Lu2ZrO5 (P1) was studied in ML-r2SCAN+SOC, where its r2SCAN gap with the coupling equals 4.44 eV.
Within ML-r2SCAN+SOC, BaSeO4 (I4_1/amd) is found to have a r2SCAN gap with the coupling of 4.68 eV.
Within ML-r2SCAN+SOC, Sb2N6H10S (P2_1/c) is found to have a r2SCAN gap with the coupling of 3.09 eV.
Within ML-r2SCAN+SOC, C15H10FK3O5 (P-1) is found to have a r2SCAN gap with the coupling of 3.89 eV.
Within ML-r2SCAN+SOC, ordered KIn0.5Ga0.5O2 (P2_12_12_1) is found to have a r2SCAN gap with the coupling of 2.79 eV.
RbRa3Bi4BO12 (P3_1) was studied in ML-r2SCAN+SOC, where its r2SCAN gap with the coupling equals 1.05 eV.
BaSbO2Br (C2/m) was studied in ML-r2SCAN+SOC, where its r2SCAN gap with the coupling equals 3.34 eV.
Within ML-r2SCAN+SOC, ordered ZnTe0.125Se0.875 (F-43m) is found to have a r2SCAN gap with the coupling of 1.47 eV.